Every entry in this file is a machine-learned estimate of what the listed functional would return, not a calculated or measured result. Some random noise has been added.

[ML-predicted HSE06 hybrid DFT] The association energy (energy cost of separating the pair) for neutral defects for silver in an interstitial position paired with a substitutional sodium impurity in diamond-cubic Ge (No. 227) is about 2.9 eV.
ML-predicted HSE06 hybrid DFT puts the pair binding energy (energy released on pairing) for neutral pair from neutral constituents for the complex formed by F on a lattice site and Nb on a lattice site in diamond cubic Si (Fd-3m) at 2.47 eV.
ML-predicted HSE06 hybrid DFT puts the binding energy (positive if they attract) (between neutral defects) for Br on Si's site next to interstitial Li in diamond cubic Si (Fd-3m) at about 1.0 eV.
We consider a defect pair of interstitial oxygen and indium replacing silicon in zinc blende Si<sub>0.5</sub>Ge<sub>0.5</sub> (ordered alloy phase), for which the ML-predicted HSE06 hybrid DFT binding energy of the complex (isolated defects minus complex) for neutral defects is 0.2 eV.
System: the W_Si–Pt_i center in Si (silicon); functional: ML-predicted HSE06 hybrid DFT; binding energy (positive if they attract) (between neutral defects): 1.6 eV.
[ML-predicted HSE06 hybrid DFT] The pair binding energy (positive if bound) for neutral pair from neutral constituents for Mn on Ge's site next to Re on Si's site in zinc-blende SiGe (F-43m, an ordered alloy) is about 2.0 eV.
In the ML-predicted HSE06 hybrid DFT description of interstitial boron added to a dopant-vacancy complex of composition As3V in Si (silicon), the attachment energy (one extra neutral interstitial joining a neutral cluster, positive if bound) is 4.72 eV.
We consider the Zn$_{Si}$-Ag$_{Ge}$ complex in zinc blende Si$_{0.5}$Ge$_{0.5}$ (F$\bar{4}$3m, No. 216, modeled as an ordered alloy), for which the ML-predicted HSE06 hybrid DFT binding energy of the complex (> 0 is attractive) for neutral defects is about 0.92 eV.
If ML-predicted HSE06 hybrid DFT is used for a dopant-vacancy complex of composition In3GaV in Si (remark: all defects neutral), the resulting cumulative binding energy is 6.41 eV.
We consider the Pd<sub>i</sub>–Li<sub>i</sub> complex in zinc-blende SiGe (modeled as an ordered alloy), for which the ML-predicted HSE06 hybrid DFT E<sub>bind</sub> for neutral defects (energy cost of separating the pair) is 0.9 eV.
When Na on Si's site next to Sb on Si's site in diamond cubic Si (Fd-3m) is treated with ML-predicted HSE06 hybrid DFT, the pair binding energy (neutral pair from neutral constituents, isolated defects minus complex) is 1.75 eV.
The ML-predicted HSE06 hybrid DFT prediction for the neutral-interstitial binding energy of the defect in diamond cubic Si made by adding nitrogen at an interstitial site to a complex of one vacancy and three Al on adjoining lattice sites is 5.4 eV.
Within ML-predicted HSE06 hybrid DFT, the binding energy for neutral pair from neutral constituents (> 0 is attractive) for the Cr_{i}–Cd_{Si} pair in Si comes to 1.60 eV.
